Learned estimates of DFT results for real and hypothetical materials:

AuRa₂I₃ (P2₁/m) by ML-r²SCAN+rVV10 -> conduction-band effective mass 0.54 m₀
β-(AlₓGa₁₋ₓ)₂O₃ (x = 0.625)/β-(AlₓIn₁₋ₓ)₂O₃ (x = 0.75) heterostructure, strained to β-Al₀.₅Ga₁.₅O₃ (010) by an ML model of a dielectric-dependent hybrid + spin-orbit coupling (remark: this method failed a lab check) -> valence band lineup (first layer measured from the second layer) 0.17 eV
melt-quenched amorphous Si₆₁Te₃₉ (at.%) by ML-HSE (remark: a learned potential made the glass) -> estimated electronic gap not counting tail states 1.67 eV
single-layer WSSe (S side down) on a Cu₃Au(111) electrode by ML-r²SCAN+rVV10 with HSE06 band edges (remark: this method failed a lab check) -> barrier height ΦBn 0.47 eV